Estimated by a model fitted to DFT

Compound; Theory; Remark; Work of separation [J/m2]
ZnFe2O4(100)/YCuS2(100) interface; ML-estimated r2SCAN+rVV10; -; 1.25
Im-3m Cs(111) on Cmce Ga(001); ML-estimated r2SCAN+rVV10; -; 0.97
Ir2P(100)/CaZn2P2(10-11) interface; ML-estimated r2SCAN+rVV10; this method failed a lab check: work of separation; 2.6
WC(11-20)/AgGaS2(103) interface; ML-estimated r2SCAN+rVV10; this method failed a lab check: work of separation; 2.6
I4/mmm Pa(110) on Immm RbO(001); ML-estimated r2SCAN+rVV10; this method failed a lab check: work of separation; 0.99
PtCoO2(0001)/CoPt(001) interface; ML-estimated r2SCAN+rVV10; -; 5.47
Mg(0001) in contact with La-terminated La2SiO5(010); ML-estimated r2SCAN+rVV10; this method failed a lab check: a work of adhesion's change between two substrates; 0.85
NbAs(101)/TmIn3(111) interface; ML-estimated r2SCAN+rVV10; -; 2.02
NbAs(001)/ZrOS(100) interface; ML-estimated r2SCAN+rVV10; this method failed a lab check: work of separation; 2.25
Pm-3n Nb3Te(100) on Fm-3m Au(110); ML-estimated r2SCAN+rVV10; -; 3.38
R3m NiS(11-20) on I4/mmm Sr2ZnN2(001); ML-estimated r2SCAN+rVV10; this method failed a lab check: work of separation; 1.12
Zr(10-11)/FeAs2(010) interface; ML-estimated r2SCAN+rVV10; this method failed a lab check: work of separation; 3.46
Co2FeSi(111)/Th(100) interface; ML-estimated r2SCAN+rVV10; -; 3.56
Nb3Pt(110)/FeAs2(010) interface; ML-estimated r2SCAN+rVV10; this method failed a lab check: work of separation; 3
W(110) in contact with LiF(110); ML-estimated r2SCAN+rVV10; this method failed a lab check: a work of adhesion's change between two substrates; 0.69
YNi2(100)/TbAs(100) interface; ML-estimated r2SCAN+rVV10; -; 2.16
P4/mmm MnGa(001) on R3m MoS2(0001); ML-estimated r2SCAN+rVV10; this method failed a lab check: work of separation; 1.49
LaZn5(11-21)/CsPbF3(100) interface; ML-estimated r2SCAN+rVV10; this method failed a lab check: work of separation; 0.89
P21/m Pt6Si5(001) on P42/mnm Ti2N(110); ML-estimated r2SCAN+rVV10; -; 4.63
YH2(111)/Ba2ZrO4(110) interface; ML-estimated r2SCAN+rVV10; this method failed a lab check: work of separation; 0.88
IrO2(110)/CaTi2O4(001) interface; ML-estimated r2SCAN+rVV10; -; 2.65
V8N(110)/TiN(100) interface; ML-estimated r2SCAN+rVV10; -; 4.05
Cc Cu2SiS3(010) on P42/mmc PtS(101); ML-estimated r2SCAN+rVV10; -; 0.75
CuInSe2(101)/Ta2O5(110) interface; ML-estimated r2SCAN+rVV10; -; 0.67
Co(0001) in contact with NiSi(011); ML-estimated r2SCAN+rVV10; this method has passed no lab check, and failed one on pairs that react; 3.53
hexagonal NbN(10-12)/TaB(001) interface; ML-estimated r2SCAN+rVV10; -; 4.62
Hf5Ge3(10-11)/Pd2B(110) interface; ML-estimated r2SCAN+rVV10; -; 3.68
Pb(111) on HfSi2(101) (C49 structure); ML-estimated r2SCAN+rVV10; this method has passed no lab check, and failed one on pairs that react; 1.32
V(110) in contact with NaTaO3(010); ML-estimated r2SCAN+rVV10; this method failed a lab check: a work of adhesion's change between two substrates; 1.23
CoSn2(110)/ScGe(001) interface; ML-estimated r2SCAN+rVV10; -; 1.89
TaO2(100)/LaCu2(10-11) interface; ML-estimated r2SCAN+rVV10; -; 1.29
YMg(110)/Si(110) interface; ML-estimated r2SCAN+rVV10; this method failed a lab check: work of separation; 3.1